ZnSe(001)/TaRu interface by ML-r2SCAN meta-GGA → areal energy density of the interface 0.79 J/m^2
HfMg2Zr3Zn2In8N16 (Pc, monoclinic) by ML-r2SCANh → low-frequency dielectric constant 12.9